Surrogate-model predictions

CdTe (F-43m), interstitial B, q = -1, zinc-blende
functional: ML-estimated r2SCAN
kinetic barrier to long-range diffusion: 0.77 eV

TaC (Fm-3m), vacancy-mediated Sr diffusion, rock-salt, on Ta's site, paired with a vacancy of Ta
functional: ML-estimated r2SCAN
rate-limiting migration barrier: 4.72 eV

GaN (P63mc), Te_N–V_N complex [+2], wurtzite
functional: ML-HSE06
hopping barrier for long-range diffusion: 4.46 eV

ZrO2 (P42/nmc), migration of interstitial Mg, tetragonal, charge +2
functional: ML-HSE06
kinetic barrier to long-range diffusion: 2.05 eV